Surrogate-model predictions

[ML-HSE06] monoclinic HfO2 (P21/c), interstitial Cu next to interstitial N (remark: shallow levels aren't counted): (0/2-) CTL below the CBM = 2.22 eV
[ML-estimated HSE06] monoclinic zirconium dioxide (P2₁/c, #14), W(Zr)-Ba(Zr) (remark: shallow levels aren't counted): (3+/2+) CTL above the VBM = 0.27 eV